Wherever a method is named below, the value is a machine-learned estimate of what it would give, not a calculation or measurement. Some random noise has been added.

Going by ML-predicted r2SCAN+rVV10, the relaxed work of separation (impurity left on the energetically preferred surface) for Cu (111) on CaO (001) (rock salt type) with boron at a coverage of 1/2 ML where the two meet (remark: this method failed a lab check: a work of adhesion's change between two substrates) should be about 1.9 J/m².
When W2C (111) (ζ-Fe2N type) coated with Ag (001), with 9.2 atoms of nitrogen per square nanometre at the boundary (remark: not checked against measurements) is treated with ML-predicted DFT-r2SCAN, the work of separation (relaxed, with the impurity staying on whichever surface gives the lower energy) is 0.9 J/m².
For the Cr (110)/YSi (111) (CrB type) junction incorporating nitrogen impurities at 2.1e14 cm⁻² (remark: not checked against measurements), the work of separation at the ML-predicted DFT-r2SCAN level of theory is 3.1 J/m².
The ML-predicted DFT-r2SCAN value of the work of separation for W (110) on Nb2O5 (110) (B-type pentoxide type) with 8.2 atoms/nm² of chlorine trapped beneath the film (remark: not checked against measurements) is about 0.04 J/m².
Method: ML-predicted DFT-r2SCAN; property: work of separation (relaxed, with the impurity staying on whichever surface gives the lower energy); structure: a layer of Ag (111) on a substrate of PdCoO2 (01-12) (delafossite type) with hydrogen at 3.5 atoms per nm² sandwiched between them (remark: not checked against measurements); value: 1.12 J/m².
Result for Al (111) in contact with HfC (110) (rock salt type) across an interface containing sulfur at 0.21 monolayer coverage (remark: this method has passed no lab check, and failed one on pairs that react), ML-predicted r2SCAN+rVV10 level, work of separation (relaxed, with the impurity staying on whichever surface gives the lower energy): about 2.8 J/m².
The ML-predicted r2SCAN+rVV10 relaxed interfacial work of separation for Fe (110) deposited over hydrogen at an areal density of 13.2 nm^-2 on Al-terminated LiAlO2 (101) (γ-LiAlO2 type) (remark: this method failed a lab check: a work of adhesion's change between two substrates) is about 1.1 J/m².
Note on the In (101)-on-HfO2 (100) (polar orthorhombic hafnia structure) interface carrying boron at a dose of 2.6e14 cm^-2 (remark: this method failed a lab check: a work of adhesion's change between two substrates): relaxed work of separation with ML-predicted r2SCAN+rVV10 is 0.69 J/m².
The ML-predicted DFT-r2SCAN functional places the relaxed separation energy per unit area for TiSi (210) (FeB type) covered first with 9.6 atoms/nm² of hydrogen and then with In (101) (remark: not checked against measurements) at about 0.7 J/m².
The ML-predicted r2SCAN+rVV10 result for the work of separation (relaxed, with the impurity staying on whichever surface gives the lower energy) of Nb (110) deposited over 9.1 nitrogen atoms per square nanometre on TiN (110) (rock salt type) (remark: this method has passed no lab check, and failed one on pairs that react) is about 1.9 J/m².
Entry for a layer of Ru (0001) on a substrate of SiO2 (101) (α-cristobalite structure) with 3.7 fluorine atoms per square nanometre sandwiched between them (remark: not checked against measurements): ML-predicted DFT-r2SCAN relaxed interfacial work of separation = 0.5 J/m².
Going by ML-predicted DFT-r2SCAN, the interfacial work of separation for the Sb (0001)/NiSi (111) (MnP type) junction incorporating hydrogen at a coverage of 1.14 ML (remark: not checked against measurements) should be 0.4 J/m².
System: the Rh (001)/ZrO2 (100) (polar orthorhombic hafnia structure) stack with 1.9 atoms of nitrogen per square nanometre between the layers (remark: this method failed a lab check: a work of adhesion's change between two substrates); functional: ML-predicted r2SCAN+rVV10; work of separation (relaxed, with the impurity staying on whichever surface gives the lower energy): 1.5 J/m².
Result for Mo (110) on LiF (001) (rock salt type) with hydrogen at a dose of 3.2e14 cm^-2 where the two meet (remark: this method failed a lab check: a work of adhesion's change between two substrates), ML-predicted r2SCAN+rVV10 level, impurity-modified work of separation: about 0.29 J/m².
Result for the interface between Sr (001) and SnO (001) (litharge type) containing sulfur at 1/2 monolayer coverage (remark: not checked against measurements), ML-predicted DFT-r2SCAN level, work of separation (relaxed, with the impurity staying on whichever surface gives the lower energy): 0.5 J/m².
For the relaxed work of separation (cost per unit area of detaching the film, with the impurity on the more favourable face) of PdCoO2 (01-12) (delafossite type) coated with CuPd (110), with phosphorus at a coverage of 0.38 ML at the boundary (remark: this method has passed no lab check, and failed one on pairs that react), ML-predicted r2SCAN+rVV10 yields 1.4 J/m².
For an interface holding 12.0 magnesium atoms per square nanometre between W (110) and WSi2 (110) (molybdenum disilicide type) (remark: this method has passed no lab check, and failed one on pairs that react), the relaxed adhesion energy (work per area to split the interface, minimized over which surface keeps the impurity) expected from ML-predicted r2SCAN+rVV10 is 3.00 J/m².
